# Values estimated by a neural network for known or invented materials

ML-DFT (r2SCAN) run on CaMgTe2 (space group P4/mmm) finished: C66 = 35.0 GPa
ML-DFT (r2SCAN) run on Y3RuZn2 intermetallic (space group #123) finished: C66 = 42.8 GPa
ML-DFT (r2SCAN) run on Ni4Cu6Ga12Mg5Yb3 (space group #26) finished: C66 = 52.7 GPa
ML-DFT (r2SCAN) run on SiFeSe (space group #14) finished: C66 = 117.0 GPa
ML-DFT (r2SCAN) run on RbPO2F2 (space group #62) finished: C66 = 7.3 GPa
ML-r2SCAN+rVV10 run on Sn7AsSe2S2 (space group #47) finished: C66 = 35.5 GPa
ML-r2SCAN+rVV10 run on ZrScSn2S2 (zirconium scandium tin sulfide) (space group #8) finished: C66 = 46.0 GPa
ML-DFT (r2SCAN) run on Y2Pd3Sb2 (yttrium palladium antimonide) (space group #12) finished: C66 = 38.1 GPa
ML-DFT (r2SCAN) run on EuSn2As2Pd5 (space group P4/nmm) finished: C66 = 31.2 GPa
ML-DFT (r2SCAN) run on YbIrAs2 (ytterbium iridium arsenide) (space group #139) finished: C66 = 74.1 GPa
ML-r2SCAN+U run on RaMnS2O8 (space group #2) finished: C66 = 26.7 GPa
ML-DFT (r2SCAN) run on La6IrAl2 intermetallic (space group #107) finished: C66 = 21.5 GPa
ML-DFT (r2SCAN) run on AuPuLu6Ra4O18 (space group #1) finished: C66 = 59.0 GPa
ML-DFT (r2SCAN) run on Th3Ba3Si4 (thorium barium silicide) (space group #39) finished: C66 = 30.8 GPa
ML-DFT (r2SCAN) run on Sc5Tl2NiPt2 (space group Pm) finished: C66 = 45.6 GPa
ML-r2SCAN+U run on Ba3Cd6V2O24As4 (space group #99) finished: C66 = 34.4 GPa